# Properties predicted by machine learning (not first-principles results)

We ran ML-r2SCAN and r2SCAN+rVV10 on Cs2SnCl6 (Fm-3m) and found that its static dielectric constant is 5.07. We ran ML-r2SCAN with HSE06's shift on amorphous germanium-tellurium-sulfur (25 at.% Ge, 56 at.% Te and 19 at.% S) (remark: a learned potential made the glass; this method failed a lab check) and found that its estimated Tauc gap is 0.74 eV. We ran ML-DFT-r2SCAN on the (212) surface of Hf2PdAl8 (P4/mmm) and found that its adsorption energy of NH3 by r2SCAN is -1.14 eV. When the neutral Sc vacancy (V_Sc) in tetragonal Sc₁₀Se₁₉ (P4₂/n, #86) (at the Sc-rich extreme) is calculated with ML-DFT-r2SCAN, the formation energy is 5.62 eV. We ran ML-DFT-r2SCAN on TiPo2O6 (P21/c) and found that its mean lattice thermal conductivity with one isotope of each element at 300 K by the Boltzmann equation in r2SCAN is 1.87 W/(m K). When orthorhombic Zn₂Tb₂O₅(001) (Pnma, #62) (from the bulk band edges) is calculated with ML-DFT-r2SCAN (remark: 4f levels left out), the ionization potential is 4.92 eV. When hexagonal LiLa₂C₃O₉F (P-6m2, #187) (300 K) is calculated with ML-DFT-r2SCAN, the isotopically pure lattice thermal conductivity is 2.15 W/(m K). When the 3C-SiC(110)–ErPt₃ interface is calculated with ML-r2SCAN with HSE06 band edges (remark: this method failed a lab check; 4f levels left out), the electron barrier is 0.64 eV. When orthorhombic SnScAgS₃ (Cmcm, #63) is calculated with ML-DFT-r2SCAN, the shear modulus is 22.5 GPa. When monoclinic RhPt₉Mg₃YNd (P2/c, #13) is calculated with ML-DFT-r2SCAN, the resistivity at 300 K is 28.5 μΩ cm. When the Ir(111)/N-terminated Ta₂N(11−21) (ε-Fe2N structure) interface is calculated with ML-r2SCAN+rVV10 (remark: this method failed a lab check), the work of separation is 3.33 J/m². We ran ML-DFT-r2SCAN on orthorhombic InZn₃N₃ (Pmn2₁, #31) and found that its shear modulus is 61 GPa. When Ba₃TiS₅(001) with a NaI(100) overlayer is calculated with ML-r2SCAN+rVV10 (remark: this method failed a lab check), the work of separation is 0.47 J/m². When the Pb(001)/Al-terminated LiAlO₂(101) (γ-LiAlO2 structure) interface is calculated with ML-r2SCAN+rVV10 with HSE06 band edges, the electron barrier is 2.97 eV. When MgCu2 on SiGe(001) is calculated with ML-DFT-r2SCAN, the interface energy is 0.62 J/m². We ran ML-DFT-r2SCAN on an amorphous SiO₂/HfO₂ gate stack with 75% Y–25% Pb oxide dipole layer (remark: a learned potential made the glass; this method failed a lab check; the HfO2 is largely crystalline) and found that its threshold shift is -0.564 V. We ran ML-DFT-r2SCAN on Na10LiAl11O22 (Cm) and found that its formation energy is -2.77 eV/atom. We ran ML-DFT-r2SCAN on monoclinic Mo₆O₂F₁₂ (P2₁/c, #14) and found that its shear modulus is 22.6 GPa. When trigonal SnMgZnF₆ (P312, #149) is calculated with ML-r2SCAN+U and HSE06, the electronic permittivity is 2.53. When orthorhombic Sn₂Rh(010) (Cmce, #64) is calculated with ML-DFT-r2SCAN, the surface energy is 0.98 J/m2. We ran ML-r2SCAN+rVV10 on bilayer InSZr3 (remark: this method failed a lab check) and found that its work of separation is 0.412 J/m². We ran ML-RPBE on orthorhombic BiAu₅Pd₆(001) (Immm, #71) and found that its surface energy is 0.77 J/m2. When tetragonal AlNi₅Te₂(001) (I4/mmm, #139) is calculated with ML-DFT-r2SCAN, the surface energy is 0.11 J/m2. When rhombohedral Sc₃Cu(01-12) (R3m, #160) is calculated with ML-DFT-r2SCAN, the surface energy is 1.36 J/m2.